Estimated by a model fitted to DFT

With surrogate r2SCAN+rVV10, we obtain for a stannite-type Cu2CdGeTe4(001)/tetragonal ThOSe(001) stack an ideal work of separation (W_sep) of 0.31 J/m2. Calculations on P63/mcm Sc5Si3(0001) on Im-3m Li(111) with surrogate r2SCAN+rVV10 yield an ideal work of separation (W_sep) of 1.84 J/m2. With surrogate r2SCAN+rVV10, we obtain for a K2NiF4-type Ba2ZrS4(001)/SiO2(001) (I-42d) stack an ideal work of separation (W_sep) of 1.87 J/m2. With surrogate r2SCAN+rVV10, we obtain for a face-centered cubic Au(110)/cubic ZnGa2O4(100) stack (remark: this method failed a lab check: work of separation) an ideal work of separation (W_sep) of 1.08 J/m2.